Properties predicted by machine learning for real and hypothetical materials (not calculations):

Formula & Space group & System & Functional & Remark & Result \\
\hline
sodium tantalate/potassium niobate heterojunction on BaZrO$_{3}$(001) & - & - & an ML model of a dielectric-dependent hybrid+SOC & this method failed a lab check & valence band step from the second layer to the first layer -0.1 eV \\
CuAu(101) on LaOBr(001) (matlockite structure) & - & - & ML-r2SCAN+rVV10 with HSE06 band edges & - & Schottky barrier height for electrons 1.8 eV \\
copper(I) aluminate & #166 & H interstitial defect & ML-DFT-HSE06 & further charges may be stable & transition level ε(-1/0) measured from the VBM 2.4 eV \\
CdIn4As4S & R3m & Al on In's site, in the growth that favours it most & ML-r2SCAN+rVV10 with HSE06 band edges & further charges may be stable & midgap formation energy 0.1 eV \\
amorphous 62.1SiO$_{2}$-20Al$_{2}$O$_{3}$-17.9Sc$_{2}$O$_{3}$ (mol%) & - & - & ML-DFT-r2SCAN & a learned potential made the glass & energy of formation -3.2 eV atom⁻¹ \\
Cl$_{19}$I$_{3}$K$_{10}$La$_{2}$Sn$_{3}$ & #7 & - & ML-DFT-HSE06 & - & predicted band gap 3.9 eV \\
CsSePt & P21/c & - & ML-r2SCAN+rVV10 & - & bulk modulus B$_{0}$ 30 GPa \\
La$_{0.5}$Ti$_{0.5}$O$_{1.07}$N$_{0.46}$ on top of 4H-SiC & - & - & ML-r2SCAN with hybrid band edges & a learned potential made the glass; this method failed a lab check & conduction band offset (CBO, the insulator relative to the semiconductor) -0.3 eV \\
O$_{6}$RaSrTi$_{2}$ & #160 & - & ML-r2SCANh & without LO-TO splitting & highest phonon wavenumber at q = 0 (without LO–TO splitting) 773 cm-1 \\
AuKN$_{12}$ & #15 & (310) surface, from the bulk band edges & ML-DFT-r2SCAN & - & valence band maximum below the vacuum level 6.5 eV \\
BO$_{6}$PdTa & #2 & antisite O on the B sublattice, Δμ at the growth limit of lowest defect ΔH$_{f}$ & ML-r2SCAN+rVV10 with HSE06 band edges & further charges may be stable & midgap formation energy 4.5 eV \\
a-Sb$_{30}$Si$_{34}$Ge$_{12}$Te$_{14}$Se$_{10}$ & - & - & an ML model of a learned potential & - & volumetric mass density 4.8 g cm⁻³ \\